Surrogate-model predictions

surrogate r2SCAN+rVV10 run on fcc Ni(111) on top of rhombohedral PdCoO2(01-12) finished: W_sep = 2.65 J m⁻²
surrogate r2SCAN+rVV10 run on Fm-3m Cu(100) on C2/c SnNb2O6(100) (remark: this method failed a lab check: work of separation) finished: W_sep = 0.88 J m⁻²
surrogate r2SCAN+rVV10 run on Cu(001) on La2SiO5(100) (X1 oxyorthosilicate structure) (remark: this method failed a lab check: a work of adhesion's change between two substrates) finished: W_sep = 1.09 J m⁻²
surrogate r2SCAN+rVV10 run on rhombohedral LaAlO3(01-12) on top of kesterite Cu2ZnSnS4(001) finished: W_sep = 1.46 J m⁻²
surrogate r2SCAN+rVV10 run on γ′-Cu3Al(001) on top of hexagonal AlB2(0001) finished: W_sep = 2.97 J m⁻²
surrogate r2SCAN+rVV10 run on orthorhombic Hf3AlN(001) on top of tetragonal TiAl3(112) finished: W_sep = 2.97 J m⁻²
surrogate r2SCAN+rVV10 run on tetragonal Ti4O5(100) on top of tetragonal ThOSe(001) (remark: this method failed a lab check: work of separation) finished: W_sep = 1.11 J m⁻²
surrogate r2SCAN+rVV10 run on Pnma TiSi(210) on Cmcm TaB(010) finished: W_sep = 4.2 J m⁻²
surrogate r2SCAN+rVV10 run on tetragonal BaSe3(001) on top of rock-salt NaI(100) finished: W_sep = 0.19 J m⁻²
surrogate r2SCAN+rVV10 run on hexagonal Ru(10-10) on top of AuCu3-type TmIn3(111) finished: W_sep = 3.62 J m⁻²
surrogate r2SCAN+rVV10 run on cubic YP(100) on top of hexagonal Hf(10-11) finished: W_sep = 2.35 J m⁻²
surrogate r2SCAN+rVV10 run on cubic TiRu(111) on top of rhombohedral PdCoO2(01-15) finished: W_sep = 4.73 J m⁻²